| Compound | Symmetry | Case | Theory | Remark | Result |
|---|---|---|---|---|---|
| Ag2 Si1 Te4 Zn1 | No. 82 | interstitial H atom (H<sub>i</sub>), at the defect's most favorable μ limit | ML-r2SCAN+rVV10 with HSE06 band edges | further charges may be stable | defect formation energy at mid-gap 1.6 eV |
| Na2YBiS4 | P21 | Eu on Y's site, in the growth that favours it most | ML-r2SCAN with HSE06 band edges | further charges may be stable | defect formation energy at mid-gap 0.0 eV |
| LaMg2NbN4 | Pmn21 | Sm on Mg's site, in the growth that favours it most | ML-r2SCAN with HSE06 band edges | further charges may be stable | defect formation energy at mid-gap 0.2 eV |
| Bi4 Cu3 La3 | No. 220 | interstitial H atom (H<sub>i</sub>) | an ML model of the study of a defect (r2SCAN+rVV10, against HSE06's band edges) | further charges may be stable | energy of formation of the defect with the Fermi energy at the gap centre, in the growth limit that favours it 1.4 eV |
| Ag1 Cd1 Ga1 Te3 | No. 122 | Zn-on-Ga substitution (Zn<sub>Ga</sub>) | an ML model of the study of a defect (r2SCAN, against HSE06's band edges) | further charges may be stable | energy of formation of the defect with the Fermi energy at the gap centre, in the growth limit that favours it 0.1 eV |
| As3 Ba3 In1 | No. 64 | As-on-In antisite defect (As<sub>In</sub>), at the defect's most favorable μ limit | ML-r2SCAN+rVV10 with HSE06 band edges | further charges may be stable | defect formation energy at mid-gap 1.1 eV |
| Ca2V2O7 | C2/c | O vacancy, in the growth that favours it most | ML-r2SCAN with HSE06 band edges | further charges may be stable | defect formation energy at mid-gap 0.2 eV |
| In1 Te6 Y3 | No. 146 | Zr-on-Y substitution (Zr<sub>Y</sub>), at the defect's most favorable μ limit | ML-r2SCAN+rVV10 with HSE06 band edges | further charges may be stable | defect formation energy at mid-gap 0.2 eV |
| CdZnGe2P4 | I-4 | N on P's site, in the growth that favours it most | ML-r2SCAN with HSE06 band edges | further charges may be stable | defect formation energy at mid-gap 1.7 eV |
| Cd1 Cu2 Ge1 Se2 Te2 | No. 5 | interstitial Cl atom (Cl<sub>i</sub>) | an ML model of the study of a defect (r2SCAN+rVV10, against HSE06's band edges) | further charges may be stable | energy of formation of the defect with the Fermi energy at the gap centre, in the growth limit that favours it 2.4 eV |
| As1 Ga2 Sb1 | No. 115 | S-on-Sb substitution (S<sub>Sb</sub>) | an ML model of the study of a defect (r2SCAN+rVV10, against HSE06's band edges) | further charges may be stable | energy of formation of the defect with the Fermi energy at the gap centre, in the growth limit that favours it 0.8 eV |
| brownmillerite Ca<sub>2</sub>Al<sub>2</sub>O<sub>5</sub> | - | F-on-O substitution (F<sub>O</sub>), at the defect's most favorable μ limit | ML-r2SCAN with HSE06 band edges | further charges may be stable | defect formation energy at mid-gap -0.1 eV |
| CoSn3O7 | P-1 | interstitial Ni | an ML model of the study of a defect (r2SCAN, against HSE06's band edges) | further charges may be stable | energy of formation of the defect with the Fermi energy at the gap centre, in the growth limit that favours it -0.1 eV |
| Ca3 Ga2 O6 | No. 139 | N-on-O substitution (N<sub>O</sub>) | an ML model of the study of a defect (r2SCAN, against HSE06's band edges) | further charges may be stable | energy of formation of the defect with the Fermi energy at the gap centre, in the growth limit that favours it 2.3 eV |
| Ag2 Mg1 Si1 Te4 | No. 121 | K-on-Mg substitution (K<sub>Mg</sub>), at the defect's most favorable μ limit | ML-r2SCAN+rVV10 with HSE06 band edges | further charges may be stable | defect formation energy at mid-gap 0.9 eV |
| Ag3 Li2 O4 S2 V1 | No. 215 | O self-interstitial (O<sub>i</sub>), at the defect's most favorable μ limit | ML-r2SCAN+rVV10 with HSE06 band edges | further charges may be stable | defect formation energy at mid-gap 1.7 eV |
| S1 Zn1 | No. 186 | Cl-on-S substitution (Cl<sub>S</sub>), at the defect's most favorable μ limit | ML-r2SCAN+rVV10 with HSE06 band edges | further charges may be stable | defect formation energy at mid-gap 0.2 eV |
| Zn4Te3Se | P-4m2 | Se vacancy, in the growth that favours it most | ML-r2SCAN with HSE06 band edges | further charges may be stable | defect formation energy at mid-gap 2.1 eV |
| Pd1 Rb2 Sn1 Te4 | No. 140 | Ba-on-Rb substitution (Ba<sub>Rb</sub>), at the defect's most favorable μ limit | ML-r2SCAN with HSE06 band edges | further charges may be stable | defect formation energy at mid-gap 0.3 eV |
| As1 Ge1 P1 Zn1 | No. 9 | interstitial H atom (H<sub>i</sub>), at the defect's most favorable μ limit | ML-r2SCAN with HSE06 band edges | further charges may be stable | defect formation energy at mid-gap 1.8 eV |
| Cu2FeO2N | Cmc21 | interstitial Be | an ML model of the study of a defect (r2SCAN, against HSE06's band edges) | further charges may be stable | energy of formation of the defect with the Fermi energy at the gap centre, in the growth limit that favours it 2.5 eV |
| Ca1 O1 | No. 225 | S-on-O substitution (S<sub>O</sub>), at the defect's most favorable μ limit | ML-r2SCAN with HSE06 band edges | further charges may be stable | defect formation energy at mid-gap 2.0 eV |
| Ca1 P2 Si1 | No. 92 | Fe-on-Si substitution (Fe<sub>Si</sub>) | an ML model of the study of a defect (r2SCAN, against HSE06's band edges) | further charges may be stable | energy of formation of the defect with the Fermi energy at the gap centre, in the growth limit that favours it 1.9 eV |
| Ag1 Ga1 Mg2 S4 | No. 121 | La-on-Ag substitution (La<sub>Ag</sub>), at the defect's most favorable μ limit | ML-r2SCAN with HSE06 band edges | further charges may be stable | defect formation energy at mid-gap 2.5 eV |